{"formula": "Ce3V4O16", "sg": "P-1", "xc": "ML-r²SCAN+U", "bulk elastic modulus [GPa]": 76}
{"formula": "amorphous Si25.9B11.3Ba4.6O27.9N30.3", "xc": "ML-r²SCAN with HSE06's shift", "remark": "a learned potential made the glass; this method failed a lab check", "estimated Tauc-plot optical bandgap [eV]": 4.84}
{"formula": "Pb3PtO8 (lead platinum oxide)", "sg": "R-3m", "xc": "ML-r²SCAN+U+rVV10", "effective mass of electrons [mₑ]": 0.42}
{"formula": "Li2ReH9 (lithium rhenium hydride)", "sg": "Cm", "case": "(1 3 0) surface plane", "xc": "ML-DFT-r2SCAN", "γ_surf [J m-2]": 0.21}
{"formula": "KFeAs2", "sg": "P21/m", "xc": "ML-DFT-r2SCAN", "estimated energy gap [eV]": 0.00}
{"formula": "Rb2PbTiO4 (rubidium lead titanium oxide)", "sg": "R3m", "xc": "ML-DFT-HSE06", "ε_∞": 3.27}
{"formula": "amorphous Si69B14Al12Mg5 oxide", "xc": "ML-r²SCAN with HSE06's shift", "remark": "a learned potential made the glass; this method failed a lab check", "estimated Tauc-plot optical bandgap [eV]": 7.27}
{"formula": "AgTeO2F", "sg": "P21/m", "xc": "ML-r²SCAN+rVV10", "E_form [eV/atom]": -1.09}